| compound | space group | case | theory | remark | result |
|---|---|---|---|---|---|
| ScNi2Ga on InGaAs2(001) | - | - | ML-r²SCAN with HSE06 band edges | this method failed a lab check | n-type barrier height -0.3 eV |
| amorphous Ti49Mg25Ge26 oxide | - | - | ML-r²SCAN+rVV10 | a learned potential made the glass | energy of formation from the elements -2.8 eV/atom |
| yttrium disilicate (111)–gallium(010) interface | - | - | ML-r²SCAN+rVV10 with HSE06 band edges | - | n-type barrier height 2.4 eV |
| monoclinic Sb2SiS6(310) slab | C2/c | - | ML-DFT-r2SCAN | - | ionization energy 6.0 eV |
| Sc2TeSeS | C2/m | - | ML-r²SCAN+rVV10 | - | electron band mass 0.8 m_0 |
| tetragonal NbLa2O4 | I4/m | - | ML-DFT-r2SCAN | - | electron band mass 1.6 m_0 |
| melt-quenched amorphous Zr24.9Al5.8Sc2.9Y2.5O58.1N5.7 | - | - | ML-r²SCAN+rVV10 | a learned potential made the glass | energy of formation from the elements -3.4 eV/atom |
| orthorhombic Al9Sb13 | Amm2 | - | ML-r²SCAN+rVV10 | - | E_form -0.1 eV/atom |
| orthorhombic CdTbKO3 | Cmcm | for T = 300 K | ML-r²SCAN+rVV10 | - | lattice thermal conductivity κ_pure of isotopically pure material 4 W m⁻¹ K⁻¹ |
| amorphous SiO2/HfO2 gate stack with 75% Dy–25% Ce oxide dipole layer | - | - | ML-DFT-r2SCAN | a learned potential made the glass; this method failed a lab check; the HfO2 is largely crystalline | threshold voltage shift -0.44 V |
| cubic VTl3S4(100) slab | P-43m | from the bulk band edges | ML-DFT-r2SCAN | - | ionization energy 5.6 eV |
| triclinic CuSnTeS | P-1 | vacancy on the copper sublattice | ML-DD-RSH-CAM | further charges may be stable | acceptor ionization energy (-/0) 0.0 eV |